Formula	Symmetry	System	Theory	m$_e$* [m0]
ordered CeOBr$_{0.5}$Cl$_{0.5}$	P4mm	-	ML-r2SCAN+U	1.55
C18H18Br2F4N2Pd	P-1	-	ML-r2SCAN+rVV10	9.3
MnSnVO6	P312	-	ML-r2SCAN+U	1.50
strontium lanthanum tin oxide SrLa$_2$Sn$_2$O$_8$	C2/c	-	ML-r2SCAN	0.49
Ti$_2$MgSbO$_6$	R$\bar{3}$	-	ML-r2SCAN+U	4.9
K$_2$Nd$_2$Sb$_2$O	C2/m	-	ML-r2SCAN+rVV10	0.45
potassium silver strontium chloride KAgSrCl$_4$	P2$_1$/m	-	ML-r2SCAN+rVV10	0.50
C$_{18}$H$_{18}$ClNO	P$\bar{1}$	-	ML-r2SCAN+rVV10	6.8
tin beryllium selenide Sn$_2$BeSe$_3$	C2/m	-	ML-r2SCAN	0.31
Ag3Cr3TiS8	Cm	-	ML-r2SCAN	2.10
vanadium cobalt arsenide V$_4$Co$_5$As$_5$	I$\bar{4}$	-	ML-r2SCAN	1.45
SrSnTe2	I41/amd	carriers: both	ML-HSE06 with spin-orbit coupling where it matters	0.174
Cd3SiO5	P4/nmm	-	ML-r2SCAN+rVV10	0.267
Ba$_4$GeTe$_6$	Cc	-	ML-r2SCAN+rVV10	0.62
barium strontium iodide BaSr$_2$I$_6$	C2/m	-	ML-r2SCAN+rVV10	0.69
Mg$_6$Bi$_6$Se$_5$S$_{10}$	P$\bar{3}$m1	-	ML-r2SCAN, over all directions	0.33
strontium magnesium molybdenum oxide	C2/m	-	ML-r2SCAN	1.35
Ca$_5$P$_3$BrO$_{12}$	P1	-	ML-r2SCAN	0.53
lanthanum bismuth hafnium oxide LaBiHfO$_6$	P312	-	ML-r2SCAN	0.69
RbLuP$_2$O$_7$	P2$_1$/c	-	ML-r2SCAN	0.52
Na$_3$Fe$_2$Ge$_4$I$_{20}$	Cc	-	ML-r2SCAN+U+rVV10	7.1
HgGa$_2$SiSb$_4$	I$\bar{4}$2m	-	ML-r2SCAN+rVV10	0.050
K2SeBr4F2	Fmmm	-	ML-r2SCAN+U+rVV10	0.59
strontium bismuth copper oxide Sr$_2$BiCu$_3$O$_6$	P2$_1$	-	ML-r2SCAN	2.03